Crystal, Functional, Remark, Threshold shift [V]
amorphous SiO2/HfO2 with an oxide layer of 75% Ba and 25% Ta, ML-r²SCAN, a learned potential made the glass; this method failed a lab check; the HfO2 is largely crystalline, -1.123
amorphous SiO2/HfO2 with an oxide layer of 50% Ac and 50% Sr, ML-r²SCAN, a learned potential made the glass; this method failed a lab check; the HfO2 is largely crystalline, -0.920
stack with a mixed oxide of gadolinium (75%) and thallium (25%) between amorphous SiO2 and amorphous HfO2, ML-r²SCAN, a learned potential made the glass; this method failed a lab check; the HfO2 is largely crystalline, -0.635
amorphous SiO2/HfO2 with an oxide layer of 75% Cs and 25% Ta, ML-r²SCAN, a learned potential made the glass; this method failed a lab check; the HfO2 is largely crystalline, -1.679
amorphous SiO2/HfO2 with an oxide layer of 50% P and 50% Sc, ML-r²SCAN, a learned potential made the glass; this method failed a lab check; the HfO2 is largely crystalline, -0.279
stack with a mixed oxide of vanadium (75%) and cerium (25%) between amorphous SiO2 and amorphous HfO2, ML-r²SCAN, a learned potential made the glass; this method failed a lab check; the HfO2 is largely crystalline, -0.356
amorphous SiO2/HfO2 with an oxide layer of 50% U and 50% Li, ML-r²SCAN, a learned potential made the glass; this method failed a lab check; the HfO2 is largely crystalline, -0.591
stack with a mixed oxide of molybdenum (75%) and technetium (25%) between amorphous SiO2 and amorphous HfO2, ML-r²SCAN, a learned potential made the glass; this method failed a lab check; the HfO2 is largely crystalline, -0.226
stack with a mixed oxide of samarium (50%) and vanadium (50%) between amorphous SiO2 and amorphous HfO2, ML-r²SCAN, a learned potential made the glass; this method failed a lab check; the HfO2 is largely crystalline, -0.288
stack with a mixed oxide of actinium (50%) and vanadium (50%) between amorphous SiO2 and amorphous HfO2, ML-r²SCAN, a learned potential made the glass; this method failed a lab check; the HfO2 is largely crystalline, -0.407
stack with a mixed oxide of niobium (75%) and polonium (25%) between amorphous SiO2 and amorphous HfO2, ML-r²SCAN, a learned potential made the glass; this method failed a lab check; the HfO2 is largely crystalline, -0.645
amorphous SiO2/HfO2 with an oxide layer of 75% Ge and 25% Ce, ML-r²SCAN, a learned potential made the glass; this method failed a lab check; the HfO2 is largely crystalline, -0.296
amorphous SiO2/HfO2 stack with a layer of niobium oxide at a cation areal density of 10.9×10¹⁴ cm⁻², ML-r²SCAN, a learned potential made the glass; this method failed a lab check; the HfO2 is largely crystalline, -0.238
amorphous SiO2/HfO2 with an oxide layer of 75% Tb and 25% Zr, ML-r²SCAN, a learned potential made the glass; this method failed a lab check; the HfO2 is largely crystalline, -0.332
stack with a mixed oxide of yttrium (50%) and protactinium (50%) between amorphous SiO2 and amorphous HfO2, ML-r²SCAN, a learned potential made the glass; this method failed a lab check; the HfO2 is largely crystalline, -0.200
stack with a mixed oxide of rubidium (75%) and molybdenum (25%) between amorphous SiO2 and amorphous HfO2, ML-r²SCAN, a learned potential made the glass; this method failed a lab check; the HfO2 is largely crystalline, -1.651